Approximate values: calculated results with some random noise added.

Property: dopant segregation energy referenced to the bulk; system: As for Ge in the film (site 3, with 1 Ti and 3 Ge as neighbours) at a contact of amorphous Ti0.50(Si,Ge)0.50 on Si0.5Ge0.5, sample 11; approximate r²SCAN (VASP, unrelaxed) value: -0.91 eV.
The entry for the Si-on-Si0.75Ge0.25(001) heterojunction with Te incorporated on an interfacial Ge or Si lattice site (incorporated dose: 1.66x10^14 at/cm2) (remark: the alloy is an ordered stand-in) records the approximate DFT (r2SCAN) ΔE vs. main interface site (Si site, Si0.75Ge0.25 atomic layer 1) as about 0.1 eV.
Property: electron barrier height shift; system: the B impurity occupying Si site 2 in the amorphous Ti0.50Si0.50 contact film on Si (sample 3, neighbouring atoms: 4 Ti and 4 Si); approximate HSE06+SOC value: 0.0 eV.
Approximate DFT (r2SCAN) predicts the 3D migration barrier for Pd migration by the interstitial mechanism in Ge (Fd-3m, diamond-cubic, charge 0) to be about 0.05 eV.
Question: For vacancy-mediated Ta diffusion on the Zr sublattice in rock salt NZr, what is the highest transition-state energy among solute hops in approximate DFT (r2SCAN)? Answer: 4.01 eV.
If you need the binding energy (energy released on pairing) for Cl_O⁺ + Si_Al⁺ ⇌ (Cl_O–Si_Al)²⁺ for a nearest-neighbor Si_Al–Cl_O pair in α-Al2O3 (R-3c), approximate hybrid DFT (HSE06) gives -0.49 eV.
